Approximate values: calculated results with some random noise added.

For carbon at the nitrogen position complexed with germanium at the aluminum position in wurtzite aluminum nitride, the metastable double acceptor level (-1/-2) above Ev at the approximate HSE06 level of theory is 5.3 eV.
The predicted metastable acceptor ionization energy (0/-1) for germanium at the zirconium position complexed with germanium at the zirconium position in m-zirconia, using approximate HSE06, is about 3.6 eV.
With exchange and correlation described by approximate HSE06, the metastable transition level (+4/+3) above Ev for nitrogen at the oxygen position complexed with niobium at the tin position in rutile tin dioxide (No. 136) is about 0.7 eV.
Going by approximate r2SCAN, the metastable double donor level (+2/+1) above Ev for a vacancy of O next to interstitial H in hexagonal La2O3 (P-3m1) (remark: the atom fills the vacancy) should be about 0.1 eV.
[approximate r2SCAN] The metastable triple acceptor level (-2/-3) above Ev for strontium at the hafnium position complexed with yttrium at the hafnium position in orthorhombic hafnium oxide (No. 29) is about 0.57 eV.
The approximate r2SCAN functional places the metastable acceptor ionization energy (0/-1) for boron at the carbon position complexed with a native carbon interstitial in 4H-silicon carbide at 1.83 eV.
As for silicon at the aluminum position complexed with an oxygen-site vacancy in theta-alumina (remark: Si_Al–v_O(+3) has rearranged away from the named sites), the metastable triple donor level (+3/+2) above Ev with approximate HSE06 comes out at about 3.35 eV.
As for nitrogen at the oxygen position complexed with strontium at the zirconium position in monoclinic zirconia (No. 14) (remark: N_O–Sr_Zr(0) has rearranged away from the named sites; the host may rearrange around N_O–Sr_Zr(0)), the metastable donor level (+1/0) above Ev with approximate r2SCAN comes out at 1.31 eV.
Method: approximate r2SCAN; property: metastable triple acceptor level (-2/-3) above Ev; structure: a sulfur divacancy in molybdenite (molybdenum disulfide) (No. 194) (remark: v_S–v_S(-3) has its parts in two layers; v_S–v_S(-2) may not be converged); value: about 0.97 eV.
If you need the metastable donor level (+1/0) above Ev for fluorine at the oxygen position complexed with fluorine at the oxygen position in sinoite (disilicon dinitride oxide), approximate r2SCAN gives about 2.04 eV.
The table lists the approximate PBE0 metastable double acceptor level (-1/-2) above Ev for tin at the hafnium position in monoclinic hafnium oxide (No. 14) as 4.64 eV.
What does approximate r2SCAN give for the metastable acceptor ionization energy (0/-1) of nitrogen at the oxygen position complexed with zirconium at the scandium position in cubic scandium oxide? 4.66 eV.
Approximate r2SCAN predicts the metastable donor level (+1/0) above Ev for magnesium at the copper position complexed with sodium at the copper position in cuprite cuprous oxide (remark: the host may rearrange around Mg_Cu–Na_Cu(0)) to be 1.07 eV.
Based on approximate HSE06, the metastable donor level (+1/0) above Ev for Mg on Zr's site next to a vacancy of O in monoclinic ZrO2 (P21/c) is estimated at about 0.56 eV.
Turning to an aluminum-site vacancy complexed with a hydrogen interstitial defect in α-alumina (remark: the host may rearrange around v_Al–H_i(-4); v_Al–H_i(-4) may not be converged), the approximate r2SCAN metastable transition level (-3/-4) above Ev amounts to about 5.70 eV.
